| formula | symmetry | system | method | remark | result |
|---|---|---|---|---|---|
| CaMnNiGe2 | I-4m2 | (100) surface | ML-RPBE | - | E$_{ads}$(S) from RPBE -1.9 eV |
| Ba8Nb7O24 | P3m1 | - | ML-SCAN | - | ΔH$_f$ -3.2 eV/atom |
| hexagonal MoTe$_2$ (0001)/La$_2$Zr$_2$O$_7$ (110) interface | - | - | ML-r²SCAN+rVV10 with HSE06 band edges | - | E$_v$(MoTe$_2$) - E$_v$(La$_2$Zr$_2$O$_7$) 1.6 eV |
| Th$_3$AsP$_3$ | R$\bar{3}$, rhombohedral | - | ML-DFT-r2SCAN | - | low-frequency dielectric constant 28 |
| Pb3ZrTi2O9 | Cm | Al on Ti's site | ML-r²SCAN with HSE06 band edges | further charges may be stable | (0/-) defect level above the top of the valence band 0.3 eV |
| Ti$_2$RhSi$_4$(010) surface | Cmcm, orthorhombic | - | ML-DFT-r2SCAN | - | WF 4.3 eV |
| Tl$_2$Zr(TeO$_3$)$_2$F$_2$ | Cmce, orthorhombic | V$_{\mathrm{O}}$ | ML-r²SCAN with HSE06 band edges | further charges may be stable | (+/0) defect level above the top of the valence band 2.1 eV |
| tungsten diselenide | P6$_3$/mmc, hexagonal | Zn$_{\mathrm{W}}$ | an ML model of the study of a defect (r²SCAN+rVV10, against HSE06's band edges) | further charges may be stable | defect formation enthalpy at mid-gap E$_F$ under the growth conditions most favourable to the defect 2.6 eV |